compound	space group	method	ħω_p [eV]
Au₇Pt₁₄V₈Sr₄₂N₈	C2, #5	ML-DFT (r2SCAN)	1.1